| formula | symmetry | method | plasma energy ħω_p [eV] |
|---|---|---|---|
| hexagonal ordered Mg₂RhSn₀.₅Ge₀.₅ | P-6m2, #187 | ML-DFT (r2SCAN) | 5.06 |
| orthorhombic HfSc₃ | Imm2, #44 | ML-DFT (r2SCAN) | 2.62 |
| tetragonal AlCu₁₂Zr₃ | P4/mmm, #123 | ML-DFT (r2SCAN) | 4.19 |
| orthorhombic Ni₅Pt₂Y₁₃Zn₁₁ | Fmmm, #69 | ML-DFT (r2SCAN) | 2.61 |
| orthorhombic Ba₂Cu₄In₃Pt₃ | Pmm2, #25 | ML-DFT (r2SCAN) | 4.09 |
| rhombohedral ClPa | R-3m, #166 | ML-r²SCAN+rVV10 | 1.48 |
| trigonal CP₃Ti₄ | P-3m1, #164 | ML-DFT (r2SCAN) | 2.90 |
| cubic GaMo₆Ru | Pm-3, #200 | ML-DFT (r2SCAN) | 4.15 |
| triclinic As₃CaPSb | P1, #1 | ML-r²SCAN+rVV10 | 2.01 |
| rhombohedral Al₂CuLa | R-3m, #166 | ML-DFT (r2SCAN) | 3.75 |
| cubic Au₂Gd₃TiY₃ | P-43m, #215 | ML-DFT (r2SCAN) | 1.77 |
| tetragonal Dy₂Li₃O₈Pd | I4/mmm, #139 | ML-DFT (r2SCAN) | 1.99 |
| monoclinic Cr₂Ga₂S₂Sc₄Te | Cm, #8 | ML-DFT (r2SCAN) | 1.74 |
| orthorhombic HfSi₆Ti₂ | Cmcm, #63 | ML-DFT (r2SCAN) | 3.27 |
| Au2Hf2O5 | P21/c | ML-DFT (r2SCAN) | 1.43 |
| cubic Ga₂Ho₃Pd₆ | Im-3m, #229 | ML-DFT (r2SCAN) | 2.61 |
| hexagonal AgMg₆Sn | P-6m2, #187 | ML-DFT (r2SCAN) | 5.24 |
| orthorhombic Ga₃GeSr₂ | Fmmm, #69 | ML-DFT (r2SCAN) | 2.13 |
| monoclinic Ga₆NiRh₅ | C2/m, #12 | ML-DFT (r2SCAN) | 4.65 |
| orthorhombic NiPtSi₄Y₂ | Amm2, #38 | ML-DFT (r2SCAN) | 4.58 |
| orthorhombic BIr₈PSc₃Y₃ | Pmmn, #59 | ML-DFT (r2SCAN) | 3.36 |
| La2Pt2Ga | Cmmm | ML-DFT (r2SCAN) | 4.14 |
| Sc2Ag4Zn3 | C2/m | ML-DFT (r2SCAN) | 4.14 |
| Ca2LaZn2Si2 | R-3m | ML-r²SCAN+rVV10 | 2.50 |
| Zr3RhPt2Zn3 | P-62m | ML-DFT (r2SCAN) | 3.51 |
| orthorhombic CoHfV | Imma, #74 | ML-DFT (r2SCAN) | 3.46 |
| SbPtTe | P3m1 | ML-r²SCAN+rVV10 | 5.98 |
| trigonal Mg₄Sr₂Y₃ | P-3m1, #164 | ML-DFT (r2SCAN) | 2.30 |
| tetragonal CaNbSi | I4/mmm, #139 | ML-DFT (r2SCAN) | 3.22 |
| Ca2Sc6Ga3Co7Cu | C2/m | ML-DFT (r2SCAN) | 2.01 |
| Cd2FeO4 | Imma | ML-r²SCAN+U | 1.02 |
| monoclinic AsLa₄Se₂Te | P2/m, #10 | ML-r²SCAN+rVV10 | 3.55 |